Within ML-r2SCAN+U, Co₂O₆ScSn in R3, rhombohedral is found to have a hole effective mass of 5 mₑ.
Within ML-r²SCAN, Mn₂O₇Rb₂W₂ in P3̄m1, trigonal is found to have a hole effective mass of 4 mₑ.
Cl₇H₁₅N₆Ta₂ in Cmcm, orthorhombic was studied in ML-r2SCAN+rVV10, where its hole effective mass equals 4 mₑ.
GeSi₇ in P4̄3m, cubic was studied in ML-r2SCAN, without spin-orbit coupling, averaged at 300 K, over all directions, where its mean hole effective mass mh* equals 0.3 mₑ.